Machine-learning estimates, not calculations

Calculations on HoAs (100) grown on ZrRh3 (111) with ML-estimated r2SCAN+rVV10 yield a work per unit area to separate the interface into two free surfaces of 2.63 J/m².

Calculations on ScTaO4 (010) grown on BAs (110) with ML-estimated r2SCAN+rVV10 yield a work per unit area to separate the interface into two free surfaces of 0.52 J/m².

Calculations on NiGe (011) grown on ZnO (10-10) with ML-estimated r2SCAN+rVV10 (remark: this method failed a lab check: work of separation) yield a work per unit area to separate the interface into two free surfaces of 1.85 J/m².

Calculations on SrSnO3 (010) grown on MgO (100) with ML-estimated r2SCAN+rVV10 yield a work per unit area to separate the interface into two free surfaces of 2.41 J/m².

Calculations on Sr(111) on Ta2O5(110) (B-type pentoxide structure) with ML-estimated r2SCAN+rVV10 (remark: this method failed a lab check: a work of adhesion's change between two substrates) yield a reversible work per unit area to separate the interface into two free surfaces of 1.86 J/m².

With ML-estimated r2SCAN+rVV10, we obtain for WSi2 (110) grown on NbSe2 (0001) a work per unit area to separate the interface into two free surfaces of 1.31 J/m².

With ML-estimated r2SCAN+rVV10, we obtain for P63/m Nb3Te4(10-10) on I41/amd TiO2(101) (remark: this method failed a lab check: work of separation) a work per unit area to separate the interface into two free surfaces of 1.25 J/m².

Calculations on Zn (0001) in contact with CaMoO4 (112) (scheelite structure) with ML-estimated r2SCAN+rVV10 (remark: this method failed a lab check: a work of adhesion's change between two substrates) yield a reversible work per unit area to separate the interface into two free surfaces of 0.39 J/m².

Calculations on PtCoO2 (11-20) grown on TiRe (100) with ML-estimated r2SCAN+rVV10 yield a work per unit area to separate the interface into two free surfaces of 4.23 J/m².

With ML-estimated r2SCAN+rVV10, we obtain for ZrSe2 (0001) grown on SrTiN2 (001) a work per unit area to separate the interface into two free surfaces of 0.71 J/m².

Calculations on SrRuO3 (100) grown on CoPt (001) with ML-estimated r2SCAN+rVV10 yield a work per unit area to separate the interface into two free surfaces of 2.42 J/m².

Calculations on Ni3Si (111) grown on ScF3 (100) with ML-estimated r2SCAN+rVV10 (remark: this method failed a lab check: work of separation) yield a work per unit area to separate the interface into two free surfaces of 0.43 J/m².

Calculations on tetragonal YSi2 (103) grown on PbI2 (0001) with ML-estimated r2SCAN+rVV10 (remark: this method failed a lab check: work of separation) yield a work per unit area to separate the interface into two free surfaces of 0.24 J/m².

With ML-estimated r2SCAN+rVV10, we obtain for NbSe2 (0001) grown on tetragonal YSi2 (101) a work per unit area to separate the interface into two free surfaces of 1.34 J/m².

With ML-estimated r2SCAN+rVV10, we obtain for InBO3 (10-14) grown on PtS (112) a work per unit area to separate the interface into two free surfaces of 1.63 J/m².

Calculations on Mg3NF3 (100) grown on GaS (0001) with ML-estimated r2SCAN+rVV10 yield a work per unit area to separate the interface into two free surfaces of 0.42 J/m².

With ML-estimated r2SCAN+rVV10, we obtain for Cu (001) in contact with SrO (001) (rock salt structure) (remark: this method failed a lab check: a work of adhesion's change between two substrates) a reversible work per unit area to separate the interface into two free surfaces of 0.98 J/m².

With ML-estimated r2SCAN+rVV10, we obtain for BaSe (100) grown on cubic GeTe (100) a work per unit area to separate the interface into two free surfaces of 0.43 J/m².

With ML-estimated r2SCAN+rVV10, we obtain for P42/mnm MoO2(001) on P4/nmm Ba2OTe(001) (remark: this method failed a lab check: work of separation) a work per unit area to separate the interface into two free surfaces of 1.23 J/m².

With ML-estimated r2SCAN+rVV10, we obtain for TiSi2 (010) [Cmcm] grown on BaSiO3 (001) (remark: this method failed a lab check: work of separation) a work per unit area to separate the interface into two free surfaces of 1.01 J/m².

With ML-estimated r2SCAN+rVV10, we obtain for Sc(0001) on Mo2N(101) (anti-anatase structure) (remark: this method has passed no lab check, and failed one on pairs that react) a reversible work per unit area to separate the interface into two free surfaces of 4.45 J/m².

With ML-estimated r2SCAN+rVV10, we obtain for Pm-3m CuAu3(100) on Fm-3m HfN(100) a work per unit area to separate the interface into two free surfaces of 2.52 J/m².

With ML-estimated r2SCAN+rVV10, we obtain for NbSi2 (0001) grown on LuMg (110) a work per unit area to separate the interface into two free surfaces of 2.9 J/m².

With ML-estimated r2SCAN+rVV10, we obtain for LuMg (110) grown on MoGe2 (001) a work per unit area to separate the interface into two free surfaces of 3.18 J/m².

With ML-estimated r2SCAN+rVV10, we obtain for P21/c MoO2(010) on P-3m1 Ba5Nb4O15(0001) (remark: this method failed a lab check: work of separation) a work per unit area to separate the interface into two free surfaces of 0.65 J/m².

Calculations on Ce (001) in contact with TiC (001) (rock salt structure) with ML-estimated r2SCAN+rVV10 (remark: this method has passed no lab check, and failed one on pairs that react) yield a reversible work per unit area to separate the interface into two free surfaces of 2.36 J/m².

With ML-estimated r2SCAN+rVV10, we obtain for Sr (0001) grown on RuO2 (101) a work per unit area to separate the interface into two free surfaces of 2.78 J/m².

Calculations on Ba3SnO (110) grown on TiTc (100) with ML-estimated r2SCAN+rVV10 yield a work per unit area to separate the interface into two free surfaces of 1.75 J/m².

With ML-estimated r2SCAN+rVV10, we obtain for monoclinic MoO2 (010) grown on SrMg (100) a work per unit area to separate the interface into two free surfaces of 2.21 J/m².

Calculations on P63/mmc Zn(0001) on R-3m MgB9N(0001) with ML-estimated r2SCAN+rVV10 (remark: this method failed a lab check: work of separation) yield a work per unit area to separate the interface into two free surfaces of 1.95 J/m².

With ML-estimated r2SCAN+rVV10, we obtain for Fd-3m LaRh2(111) on Pnma LaCrO3(110) (remark: this method failed a lab check: work of separation) a work per unit area to separate the interface into two free surfaces of 2.44 J/m².

Calculations on Pnma HfSi(110) on Fd-3m La2Zr2O7(110) with ML-estimated r2SCAN+rVV10 (remark: this method failed a lab check: work of separation) yield a work per unit area to separate the interface into two free surfaces of 1.19 J/m².